Machine-learning estimates, not calculations

Task: estimate the surrogate r2SCAN+rVV10 result for Fddd Ag2SO4(011) on Fddd Ag2SeO4(011).
Answer: interface separation energy 0.97 J m⁻²

Q: What does surrogate r2SCAN+rVV10 give for a V3Ge (111)/Pd2B (101) stack?
A: The interface separation energy is 3.78 J m⁻².